Values estimated by a neural network for possibly hypothetical materials

According to ML-DFT (r2SCAN), SrAu₃Sb (Cmcm, orthorhombic) has a plasma frequency of 3.77 eV.
According to ML-DFT (r2SCAN), Zr₄Pt₇Si₆ (Im3̄m, cubic) has a plasma frequency of 1.98 eV.
At the ML-DFT (r2SCAN) level, La3RhPd2Sn3 (P-62m) shows a plasma frequency of 2.51 eV.
According to ML-DFT (r2SCAN), Fe₃Ir₄Ga (Pmmm, orthorhombic) has a plasma frequency of 3.49 eV.
According to ML-DFT (r2SCAN), Y₄Pd₃Ag (Pmm2, orthorhombic) has a plasma frequency of 3.98 eV.
According to ML-DFT (r2SCAN), Sm₂Ca₂Ni₃B₅ (C2/m, monoclinic) has a plasma frequency of 2.52 eV.
At the ML-DFT (r2SCAN) level, TaLuB (Pnma, orthorhombic) shows a plasma frequency of 3.15 eV.
According to ML-DFT (r2SCAN), YMnGe₂ (Cmcm, orthorhombic) has a plasma frequency of 2.46 eV.
According to ML-DFT (r2SCAN), Al₈Fe₅Ir₅Rh₂ (I4₁/a, tetragonal) has a plasma frequency of 3.38 eV.
At the ML-r2SCAN+rVV10 level, Mg₂HfIn₃ (Cmmm, orthorhombic) shows a plasma frequency of 4.66 eV.
According to ML-DFT (r2SCAN), Mn₆InSb (P6̄m2, hexagonal) has a plasma frequency of 2.88 eV.
At the ML-DFT (r2SCAN) level, GeNb₂Sn (P4₂/mmc, tetragonal) shows a plasma frequency of 3.06 eV.